Estimates, from a fitted model

# ML-estimated highest phonon frequency [cm-1]; ML-estimated formation enthalpy [eV/atom]; ML-estimated Debye θ [K]; ML-estimated volume modulus [GPa]; ML-estimated melting temperature [K]
Al2Ga2NiF14 is 701 -3.17 519 55 1100
LiBrO3 is 823 -0.74 322 30.4 570
Ca3MgNb2O9 is 819 -3.23 559 144 2200
R-3m KDySe2 is 183 -1.99 236 39.9 1700
Im-3 HoRu4Sb12 is 238 -0.34 263 101 1400
SrRh6O11 is 665 -1.24 463 229 1700
Sr2PdTeO6 is 727 -2.11 362 137 1800
Cs2Ta2Pt is 262 -0.09 116 26.3 1200
CoAuN2 is 881 0.17 378 208 1300
Cr6Ag3IO10 is 667 -1.79 360 144 1800
Ba8Mg2Ta6O25 is 826 -3.33 398 136 2100
GdDyCu is 146 -0.20 187 51 1100
Cu3TeS3Br is 338 -0.29 234 55 850
Pmmn EuH18Br3O9 is 3412 -1.18 260 19.7 510
SrLaGaS4 is 391 -1.93 268 48.2 1600
Mg0.98Cu0.02H2O2 is 4125 -1.90 575 40.0 1000
Hf3SiS8 is 520 -1.50 258 57 1600
Li2Cu(MoO4)2 is 928 -1.99 405 68 1200
GeBi2Se4 is 191 -0.34 179 44.0 920
K4CuMo3O12 is 958 -2.05 291 39.4 1100
GaBr2.95Cl0.05 is 315 -1.06 121 9.7 400
Rb12Na2Cr2O13 is 764 -1.74 207 28.5 890
P21/c Ca2Mg0.4Fe0.6WO6 is 832 -2.79 467 143 1900
Sn2CaTeO6 is 744 -1.97 373 89 1600